Estimates for ideal, clean interfaces

ML-predicted r²SCAN+rVV10 predicts that Im-3m Mo(100) on P6322 Ni3N(11-21) has a work of separation of 4.61 J m⁻². ML-predicted r²SCAN+rVV10 predicts that P63mc ZnO(10-10) on Pmn21 Cu2MgSiSe4(110) has a work of separation of 0.73 J m⁻². ML-predicted r²SCAN+rVV10 gives Pm-3n W(100) on Fm-3m TaN(100) a work of separation of 4.01 J m⁻². ML-predicted r²SCAN+rVV10 gives Fm3̄m Th(111) on top of F4̄3m GaN(110) (remark: this method failed a lab check: work of separation) a work of separation of 2.9 J m⁻². ML-predicted r²SCAN+rVV10 predicts that P3₁21 IrGe₄(101̄1) on top of Fm3̄m Co₂FeAl(110) has a work of separation of 2.73 J m⁻². ML-predicted r²SCAN+rVV10 gives R3̄c Ni₃C(011̄2) on top of P6₃/mmc Ti₂AlN(0001) a work of separation of 5.22 J m⁻². ML-predicted r²SCAN+rVV10 predicts that P6̄m2 WN(101̄0) on top of P4/mmm FePt(100) has a work of separation of 2.92 J m⁻². ML-predicted r²SCAN+rVV10 gives P4/mmm FeNi(001) on top of C2/m Nb₂Se(001) a work of separation of 2.25 J m⁻². ML-predicted r²SCAN+rVV10 gives P6₃/mmc Ti(0001) on top of Im3̄m Ta(100) a work of separation of 4.39 J m⁻². ML-predicted r²SCAN+rVV10 gives Pm3̄n Nb₃Sn(100) on top of Pm3̄m AuZn(111) a work of separation of 3.26 J m⁻². ML-predicted r²SCAN+rVV10 gives P4/mmm FePt(101) on top of Im3̄m V(110) a work of separation of 5.15 J m⁻². ML-predicted r²SCAN+rVV10 gives Fm-3m CoSi2(111) on P63/mmc Ru(0001) a work of separation of 4.41 J m⁻². ML-predicted r²SCAN+rVV10 predicts that P6₃/mmc NiSb(101̄0) on top of Fm3̄m NiSi₂(111) has a work of separation of 1.24 J m⁻². ML-predicted r²SCAN+rVV10 gives I-42d ZnSnP2(110) on Fd-3m Ge(110) a work of separation of 2.2 J m⁻². ML-predicted r²SCAN+rVV10 gives Fm3̄m Co(111) on top of R32 Ni₃Se₂(101̄1) a work of separation of 2.27 J m⁻². ML-predicted r²SCAN+rVV10 predicts that Fd3̄m Lu₂Ti₂O₇(100) on top of Fm3̄m NaF(100) has a work of separation of 0.46 J m⁻². ML-predicted r²SCAN+rVV10 gives Cmmm Ta₅B₆(010) on top of Fm3̄m TaC(100) a work of separation of 5.02 J m⁻². ML-predicted r²SCAN+rVV10 predicts that Pm-3m SmRh(110) on P21/c MoO2(10-1) has a work of separation of 2.57 J m⁻². ML-predicted r²SCAN+rVV10 predicts that Pnma CaTiO₃(001) on top of Pnnm PtO₂(100) has a work of separation of 2.22 J m⁻². ML-predicted r²SCAN+rVV10 gives P6₃/mmc Ti₂GaC(0001) on top of Pbca ZnSb(100) (remark: this method failed a lab check: work of separation) a work of separation of 3.05 J m⁻². ML-predicted r²SCAN+rVV10 gives P4₂/mnm RuO₂(101) on top of Cmcm YSi(010) a work of separation of 3.11 J m⁻². ML-predicted r²SCAN+rVV10 predicts that Au(111) on Y-ended YB2(11−21) (aluminium diboride structure) (remark: this method has passed no lab check, and failed one on pairs that react) has a work of separation of 2.63 J m⁻². ML-predicted r²SCAN+rVV10 predicts that P6₃/mmc NiSb(0001) on top of P6̄2m TaN(101̄0) has a work of separation of 3.82 J m⁻². ML-predicted r²SCAN+rVV10 predicts that I4/mcm Hf₂Si(001) on top of I4/mmm Ca₄Bi₂O(001) (remark: this method failed a lab check: work of separation) has a work of separation of 1.55 J m⁻².